Approximate values: calculated results with some random noise added.

For reference, the approximate DFT (r2SCAN) highest saddle-point energy for solute jumps for Al migration by the vacancy mechanism in Ru (P63/mmc, hcp, on Ru's site, paired with a vacancy of Ru) is 1.1 eV.
Applied to the tetragonal AlGaAs$_{2}$(100) [zincblende (110)]/hexagonal CdS(11$\bar{2}$0) heterointerface, approximate r2SCAN+rVV10 with HSE06 band edges gives the electron barrier from CdS into AlGaAs$_{2}$ as about 1.18 eV.
What does approximate r2SCAN+rVV10 with HSE06 band edges give for the electron barrier from Ag$_{2}$GeS$_{3}$ into PtS$_{2}$ of the trigonal PtS$_{2}$(0001)/orthorhombic Ag$_{2}$GeS$_{3}$(100) heterointerface? -0.75 eV.
According to approximate DFT (r2SCAN), the (-6/-7) thermodynamic transition level above the valence band edge for Ta incorporated on the Hf sublattice next to Mg incorporated on the Hf sublattice in polar orthorhombic HfO$_{2}$ (No. 29) (remark: some electrons of Mg_Hf–Ta_Hf(-6) may be the host's own; Mg_Hf–Ta_Hf(-6) may not be converged; some electrons of Mg_Hf–Ta_Hf(-7) may be the host's own; Mg_Hf–Ta_Hf(-7) may not be converged) equals about 5.5 eV.
The segregation energy at the most favourable site obtained with approximate DFT (r2SCAN) for Na in Al at 400 K is about -1.04 eV.
System: a P substitutional next to an As substitutional in diamond (C); functional: approximate DFT (r2SCAN); metastable (+2/+1) thermodynamic transition level above the valence band edge: 2.77 eV.
Based on approximate hybrid DFT (HSE06), the energy of partitioning from GaAs into Al$_{0.5}$Ga$_{0.5}$As for Si replacing Al or Ga at the interface of Al$_{0.5}$Ga$_{0.5}$As grown on GaAs(001) (at a coverage of 1.56 × 10¹⁴ atoms cm⁻²) is estimated at -0.04 eV.
In this work, the work of separation without relaxation for the TiSe$_{2}$/1L antimonene contact at the approximate r2SCAN+rVV10 level is about 0.10 J m-2.
The table lists the approximate DFT (r2SCAN) ΔE relative to the closest pair (lowest found, q = +1, d = 3.65 Å) for Ti incorporated on the Ga sublattice next to S incorporated on the O sublattice in monoclinic Ga$_{2}$O$_{3}$ as -0.15 eV.
What does approximate DFT (r2SCAN) give for the impurity energy at the interface relative to the Ge interior of Si substituting for Ge at the interface between GaAs and the Ge(001) substrate (at a coverage of 0.78 × 10¹⁴ atoms cm⁻²)? -0.1 eV.
Approximate HSE06 + spin-orbit coupling electron barrier from Al$_{0.3125}$Ga$_{0.6875}$Sb into GaSb for the Ga$_{0.6875}$Al$_{0.3125}$Sb/GaSb interface on GaSb(110): about -0.29 eV.
The approximate hybrid DFT (HSE06) result for the binding energy of the complex for neutral pair from neutral constituents (positive means attraction) of As on Si's site next to a vacancy of Si in alpha-quartz SiO2 (P3221) is 2.96 eV.
Turning to Ga on Si's site next to interstitial O in zinc-blende SiGe (F-43m, an ordered alloy), the approximate hybrid DFT (HSE06) binding energy of the complex for neutral pair from neutral constituents (positive means attraction) amounts to -0.65 eV.
Estimated energy at the substitutional site in the third Si atomic layer relative to the main interface site for C_Ge or C_Si at the Ge/Si(110) interface (at a coverage of 1.59 × 10¹⁴ atoms cm⁻²) (approximate hybrid DFT (HSE06)): 0.04 eV.
For Sr incorporated on the Hf sublattice next to N incorporated on the O sublattice in ZrHfO$_{4}$ (No. 7, long-range-ordered alloy), the (-1/-3) thermodynamic transition level above the valence band edge expected from approximate hybrid DFT (HSE06) is 2.93 eV.
The approximate r2SCAN (VASP, unrelaxed, cutoff ev: 500, datasets: semicore) value of the segregation energy relative to the bulk for S for Si in the film (site 1, with 3 Ge and 1 Si as neighbours) at a contact of amorphous Ti0.50(Si,Ge)0.50 on Si0.5Ge0.5, wide sample 6 is about -1.78 eV.
Within approximate HSE06 + spin-orbit coupling, the hole barrier from InAs$_{0.25}$P$_{0.75}$ into In$_{0.1875}$Al$_{0.8125}$As for the InP$_{0.75}$As$_{0.25}$/Al$_{0.8125}$In$_{0.1875}$As interface on InP(001) comes to 0.06 eV.
